Note: every value here is a machine-learned estimate of the named method's result; none was calculated or measured. Some random noise has been added.

With the ML-predicted HSE06 functional, the binding energy (positive if they attract) (between neutral defects) for interstitial Mn next to interstitial S in cubic BAs (F-43m) works out to 1.30 eV.
For a complex of Zr incorporated on the La sublattice and Nb incorporated on the La sublattice (Zr_La–Nb_La) in rhombohedral lanthanum aluminate, the ML-predicted HSE06 complex binding energy (energy released on pairing) for neutral defects is 0.37 eV.
As for Cd at the W position adjacent to O in an interstitial position (Cd$_{W}$–O$_{i}$) in tungstenite (WS$_{2}$) (P6$_{3}$/mmc), the E$_{bind}$ (energy cost of separating the pair) for neutral defects with ML-predicted HSE06 comes out at 0.7 eV.
The binding energy (neutral defects, > 0 is attractive) for Co_{i}-Na_{i} in ZnTe (F-43m, #216), according to ML-predicted HSE06, is about 1.2 eV.
The table lists the ML-predicted HSE06 binding energy Eb for neutral pair from neutral constituents (energy released on pairing) for a vacancy of Hf next to interstitial N in monoclinic HfO2 (P21/c) as 4.78 eV.
The ML-predicted HSE06 binding energy (positive if they attract) (between neutral defects) for the O–Cr complex (O(i)–Cr(i)) in cubic Sc2O3 (Ia-3, No. 206) is about 4.83 eV.
The pair binding energy (> 0 is attractive) for neutral defects obtained with ML-predicted HSE06 for the C_Se-Zn_i complex in 2H-WSe2 (P63/mmc) is 2.5 eV.
According to ML-predicted HSE06, the Eb (neutral pair from neutral constituents, energy released on pairing) for Sr incorporated on the Al sublattice next to a C interstitial (Sr_Al–C_i) in zinc blende AlAs (F-43m, #216) equals about 1.7 eV.
The ML-predicted HSE06 result for the E_bind for neutral defects (> 0 is attractive) of the Be_Ga-F_P associate in zinc-blende GaP (#216) is about 2.0 eV.
This section concerns a complex of Te-site Br and Te-site P in cubic CdTe, whose binding energy (positive if they attract) (between neutral defects) in ML-predicted HSE06 is 1.7 eV.
ML-predicted HSE06 binding energy Eb (neutral pair from neutral constituents, isolated defects minus complex) for the N-Zn pair (N_C–Zn_C) in cubic diamond (C): about 5.2 eV.
As for a vacancy of In next to interstitial Na in bixbyite In2O3 (Ia-3), the pairing energy for neutral pair from neutral constituents (> 0 is attractive) with ML-predicted HSE06 comes out at 4.6 eV.
According to ML-predicted HSE06, the binding energy (energy released on pairing) for neutral defects for a Cl substitutional on O paired with a Mg substitutional on Zn in ZnO equals about 0.71 eV.
Entry for Mg on La's site next to Y on La's site in rhombohedral LaAlO3 (R-3c): ML-predicted HSE06 association energy (positive = bound) for neutral pair from neutral constituents = 0.7 eV.
The value we adopt for the ML-predicted HSE06 complex binding energy (neutral pair from neutral constituents, energy released on pairing) of a complex of a Br substitutional on N and a Ta substitutional on B (Br_N–Ta_B) in BN (#216) is -0.6 eV.
Result for a pair made of interstitial vanadium and Ge-site Al in α-quartz germanium dioxide, ML-predicted HSE06 level, binding energy for neutral pair from neutral constituents (energy cost of separating the pair): about 5.4 eV.
The short answer is that the ML-predicted HSE06 complex binding energy (positive = bound) for neutral defects for C substituting for O complexed with C substituting for O in ZrSiO4 (zirconium silicate) (I41/amd, tetragonal) is about 3.2 eV.
The ML-predicted HSE06 result for the binding energy of the complex (neutral defects, energy released on pairing) of the Sb-Au pair (Sb_B–Au_B) in c-boron nitride is 4.09 eV.
